According to ML-r²SCAN, tetragonal Sc2Pd4AuTe3 (#115) has an imaginary part of the dielectric function at 633 nm of 16.3.

At the ML-r²SCAN level, tetragonal InRh$_{4}$Co$_{4}$ (No. 137) shows an imaginary part of the dielectric function at 633 nm of 27.3.

According to ML-r²SCAN, monoclinic CaNbAl$_{11}$ (No. 12) has an imaginary part of the dielectric function at 633 nm of 35.1.

According to ML-r²SCAN, tetragonal CaCoPt$_{5}$ (No. 123) has an imaginary part of the dielectric function at 633 nm of 25.4.

According to ML-r²SCAN+rVV10, monoclinic Eu$_{3}$Zn$_{3}$InGe$_{2}$Bi$_{6}$ (No. 12) has an imaginary part of the dielectric function at 633 nm of 23.4.

At the ML-r²SCAN+rVV10 level, K2Sc2Bi2S (I4/mmm) shows an imaginary part of the dielectric function at 633 nm of 8.8.

According to ML-r²SCAN, orthorhombic Mg$_{5}$AuGa$_{2}$ (No. 55) has an imaginary part of the dielectric function at 633 nm of 20.7.

According to ML-r²SCAN+rVV10, Ta2NpSe6 (C2/m) has an imaginary part of the dielectric function at 633 nm of 8.9.

According to ML-r²SCAN, LaIr3 (R-3m) has an imaginary part of the dielectric function at 633 nm of 31.6.

According to ML-r²SCAN, Ho7FeCo2Ni15Ge7 (Amm2) has an imaginary part of the dielectric function at 633 nm of 20.6.

According to ML-r²SCAN, tetragonal NiPd$_{3}$Mg$_{4}$ (No. 139) has an imaginary part of the dielectric function at 633 nm of 11.3.

According to ML-r²SCAN, orthorhombic Ba$_{4}$PdSn$_{3}$ (No. 25) has an imaginary part of the dielectric function at 633 nm of 13.2.

According to ML-r²SCAN, monoclinic Ca$_{6}$Au (No. 11) has an imaginary part of the dielectric function at 633 nm of 5.0.

According to ML-r²SCAN, SrZrP2 (R3m) has an imaginary part of the dielectric function at 633 nm of 11.3.

According to ML-r²SCAN, tetragonal TiHf$_{2}$InN (No. 123) has an imaginary part of the dielectric function at 633 nm of 17.0.

At the ML-r²SCAN level, orthorhombic Sc$_{2}$AuC (No. 63) shows an imaginary part of the dielectric function at 633 nm of 22.1.